Estimates, from a fitted model

# ML-estimated modulus of compression [gigapascals]; ML-estimated thermal conductivity [W/(cm K)]; ML-estimated Young's modulus [GPa]
FeMn₀.₇₆Ca₁.₁₄O₄ = 150 0.039 195
Ge₂Rh = 151 0.15 154
Ir0.67S1.6O0.4 = 113 0.079 160
Al(RuB)₂ = 218 0.30 311
Ni₂Mo₃C₀.₇O₀.₃ = 313 0.13 331
Al₃Cr₅Sb₂Te₉Se₆ = 40.2 0.010 51
Fe₇I₁₁O₃₈ = 40.7 0.023 57
tantalum monohydride = 201 0.47 211
K₂MnH₁₂Se₂O₁₄ = 25.2 0.012 27.5
Ru₃P = 268 0.09 245
CaHfF₆ = 44.6 0.045 65
Mg₁.₉₈Cd₀.₀₂Si = 54 0.061 106
Na₂Mn₃S₄ = 39.9 0.023 49.1
KCr(SeO₃)₂ = 38.7 0.020 55
Mg₂.₈Hg₀.₂Sb₁.₄₉₂₅Bi₀.₄₉₇₅Te₀.₀₁ = 42.5 0.011 38.4
Cs₂SmPtBr₉ = 11.8 0.0039 15.1